Estimated by a model fitted to DFT

We ran ML-estimated r2SCAN+rVV10 on TiAl(101) on top of VC(001) (rock salt type) (remark: this method has passed no lab check, and failed one on pairs that react) and found that its ideal work of separation is 3.21 J m⁻².
We ran ML-estimated r2SCAN+rVV10 on an Ir2P(110)/La2O2Se(0001) junction (remark: this method failed a lab check: work of separation) and found that its ideal work of separation is 1.12 J m⁻².
We ran ML-estimated r2SCAN+rVV10 on a GaAs(111)B/MnTe(0001) junction and found that its ideal work of separation is 0.77 J m⁻².
We ran ML-estimated r2SCAN+rVV10 on a RuAl(111)/ThS2(001) junction (remark: this method failed a lab check: work of separation) and found that its ideal work of separation is 2.84 J m⁻².
When Ni(111) on top of IrSi(011) (MnP type) is calculated with ML-estimated r2SCAN+rVV10 (remark: this method has passed no lab check, and failed one on pairs that react), the ideal work of separation is 3.75 J m⁻².
When Cmcm V2B3(010) on R-3m RbPrSe2(0001) is calculated with ML-estimated r2SCAN+rVV10 (remark: this method failed a lab check: work of separation), the ideal work of separation is 0.43 J m⁻².
We ran ML-estimated r2SCAN+rVV10 on a Li(110)/Zn(0001) junction and found that its ideal work of separation is 1.41 J m⁻².
When a Ti3SiC2(0001)/Hf(0001) junction is calculated with ML-estimated r2SCAN+rVV10, the ideal work of separation is 5.21 J m⁻².